Within ML-r²SCAN, Ag2W2O7 (P-1) (at 300 K) is found to have a frequency below which phonons contribute 90% of κL of 333 cm-1.

Within ML-r2SCAN+rVV10, La3AgSiSe7 (P63) (at 300 K) is found to have a frequency below which phonons contribute 90% of κL of 81 cm-1.

LuWN3 (P21/m) (at 300 K) was studied in ML-r²SCAN, where its frequency below which phonons contribute 90% of κL equals 176 cm-1.

Within ML-r²SCAN, Y2SF4 (R-3m) (300 K) is found to have a frequency below which phonons contribute 90% of κL of 209 cm-1.

Li2GeSe3 (Imm2) (300 K) was studied in ML-r²SCAN, where its frequency below which phonons contribute 90% of κL equals 95 cm-1.

NaB3O5 (Pna21) (at 300 K) was studied in ML-r²SCAN, where its frequency below which phonons contribute 90% of κL equals 454 cm-1.

Within ML-r2SCAN+rVV10, Ag3VTe2S2 (Cmm2) (300 K) is found to have a frequency below which phonons contribute 90% of κL of 50.0 cm-1.

ZnHfSi2O7 (C2) (300 K) was studied in ML-r²SCAN, where its frequency below which phonons contribute 90% of κL equals 248 cm-1.

HfOBr2 (C2) (300 K) was studied in ML-r2SCAN+rVV10, where its frequency below which phonons contribute 90% of κL equals 421 cm-1.

Within ML-r²SCAN, La2InAlO5 (Cmc21) (300 K) is found to have a frequency below which phonons contribute 90% of κL of 244 cm-1.

Within ML-r2SCAN+rVV10, CrHg2IrO7 (P21/c) (300 K) is found to have a frequency below which phonons contribute 90% of κL of 212 cm-1.

TiNH (Pmmn) (300 K) was studied in ML-r2SCAN+rVV10, where its frequency below which phonons contribute 90% of κL equals 291 cm-1.

ordered Ba0.75Sr0.25F4 (P21/c) (300 K) was studied in ML-r2SCAN+U+rVV10, where its frequency below which phonons contribute 90% of κL equals 164 cm-1.

RbHg2InS4 (I222) (300 K) was studied in ML-r2SCAN+rVV10, where its frequency below which phonons contribute 90% of κL equals 79 cm-1.

Within ML-r2SCAN+rVV10, TlCdInTe3 (Cm) (300 K) is found to have a frequency below which phonons contribute 90% of κL of 72.8 cm-1.

Within ML-r²SCAN, Rb4LuPt2N12F3 (Pnma) (300 K) is found to have a frequency below which phonons contribute 90% of κL of 136 cm-1.

MnGaInS4 (Cm) (at 300 K) was studied in ML-r²SCAN, where its frequency below which phonons contribute 90% of κL equals 87 cm-1.

Within ML-r²SCAN, FeMgSnO6 (P21) (300 K) is found to have a frequency below which phonons contribute 90% of κL of 165 cm-1.

Within ML-r²SCAN, Pt(InF4)F (Cmcm) (300 K) is found to have a frequency below which phonons contribute 90% of κL of 176 cm-1.

SrSb (P-62m) (300 K) was studied in ML-r2SCAN+rVV10, where its frequency below which phonons contribute 90% of κL equals 92 cm-1.

Within ML-r2SCAN+rVV10, ZnIn2SnAs4 (I-42m) (300 K) is found to have a frequency below which phonons contribute 90% of κL of 83 cm-1.

Within ML-r²SCAN, ZrSi3BiSbO12 (P21/c) (at 300 K) is found to have a frequency below which phonons contribute 90% of κL of 235 cm-1.

Within ML-r2SCAN+rVV10, Cu2CdSnTe3Se (Cm) (at 300 K) is found to have a frequency below which phonons contribute 90% of κL of 64.0 cm-1.

Tl2TiO5 (Pnma) (300 K) was studied in ML-r²SCAN, where its frequency below which phonons contribute 90% of κL equals 226 cm-1.